Surrogate-model predictions

Within surrogate HSE06, Ta substituting for Mo directly beside Li occupying one Mo site in bulk 2H-MoS2 is found to have a complex binding energy for total charge -2 of -0.2 eV. Within estimated HSE06, Ca on Si's site next to interstitial F in α-quartz SiO2 is found to have a neutral binding energy of 1.97 eV. N at a site normally held by Se adjacent to one Hf atom in place of a host W atom in bulk 2H-WSe2 was studied in ML-estimated HSE06, where its neutral-state association energy equals 0.47 eV. Within ML-r2SCAN, the 0 state of Ta substituting Zn and migrating via a Zn vacancy in ZnTe (zinc-blende) is found to have a migration barrier of 1.55 eV. Within ML-predicted HSE06, a hydrogen atom at an interstitial site beside an iron atom at an interstitial site in diamond cubic Si in Fd-3m is found to have a binding energy (positive if they attract) (Fermi level at mid-gap) of 1.07 eV. Within ML-predicted HSE06, a complex of a boron atom occupying a zirconium site and a F_O substitution in HfZrO4 in Pc (an ordered alloy) (remark: shallow levels aren't counted) is found to have a position of the 0/-2 level above the VBM of 5.13 eV. A nearest-neighbor pair of a F interstitial and a vacancy on the O site in wurtzite ZnO was studied in ML-estimated HSE06, where its binding energy of the +1 complex equals 1.97 eV. Within ML-estimated HSE06, a complex of substitutional As on the Ga sublattice and W replacing a Ga atom in crystalline InGaZnO4, with Ga and Zn ordered in rows (remark: shallow levels aren't counted) is found to have an energy of the +5/+4 transition above the valence band top of 1.55 eV. Within ML-HSE06, Nb on Hf's site next to Sr on Hf's site in zircon-type HfSiO4 is found to have a binding energy (positive if they attract) (Nb_Hf(-1) + Sr_Hf(-2) → Nb_Hf–Sr_Hf(-3)) of -0.52 eV. The Mo_La substitutional defect and the Sr-on-La substitution side by side in hexagonal La2O3 was studied in surrogate HSE06, where its binding energy (Fermi level at the conduction band's bottom) equals -0.27 eV. Cd at a site normally held by Si in the first coordination shell of C at a site normally held by N in sinoite (Si2N2O) was studied in ML-HSE06, where its binding energy (attraction positive) for C_N(+1) + Cd_Si(+1) → C_N–Cd_Si(+2) equals 2.37 eV. An interstitial Co atom paired with the Se monovacancy at nearest-neighbour distance in zinc-blende ZnSe was studied in estimated HSE06, where its binding energy at E_F = mid-gap equals 0.38 eV. Within ML-predicted HSE06, O occupying one C site as a nearest neighbour of F substituting for C in 4H-SiC (remark: shallow levels aren't counted) is found to have a transition level above valence band (+1/0) of 2.64 eV. A complex of boron substituting for aluminum and tin in place of one aluminum atom in wurtzite AlN in P63mc was studied in estimated HSE06, where its binding energy at E_F = mid-gap equals 0.21 eV. Within ML-HSE06, a nearest-neighbor pair of an O interstitial and an As atom occupying an O site in monoclinic HfO2 is found to have a charge-conserving binding energy for As_O(+5) + O_i(0) → As_O–O_i(+5) of 3.38 eV. Interstitially diffusing Pd in charge state +2 in zinc-blende ZnS was studied in ML-r2SCAN, where its energy barrier for diffusion (excluding formation) equals 0.77 eV.